Machine-learned estimates follow: all values approximate what the named method would give, and none is a calculation or measurement. Some random noise has been added.

ML-HSE06 binding energy (drop in energy from two distant neutral defects to one neutral pair) for the first-neighbour pair formed by Br on the S sublattice and the Zr_Mo substitutional defect in monolayer MoS2: 2.49 eV.
Turning to Sc at an interstitial site next to one H atom in an interstitial position in BeO (P63mc), the ML-HSE06 defect-pair binding energy (all species neutral, positive for attraction) amounts to 0.95 eV.
Property: interfacial work of separation (both surfaces relaxed, impurity retained by the one that binds it more strongly); system: Mo(110)/Sr-ended SrZrO3(101) (orthorhombic perovskite structure) with S at a coverage of 0.22 ML between film and substrate (remark: this method failed a lab check: a work of adhesion's change between two substrates); ML-r2SCAN+rVV10 value: about 0.7 J/m².
Property: relaxed separation work (lower of the values for leaving the impurity on the film or on the substrate); system: the interface between Mo(110) and V-ended V3Si(001) (A15 structure) containing 5.7 atoms of Cl per square nanometre (remark: this method has passed no lab check, and failed one on pairs that react); ML-r2SCAN+rVV10 value: 1.1 J/m2.
What does ML-r2SCAN give for the interfacial work of separation of an interface holding 4.1 atoms of C per square nanometre between Ru(0001) and Al2SiO5(001) (andalusite structure) (remark: not checked against measurements)? 0.7 J/m².
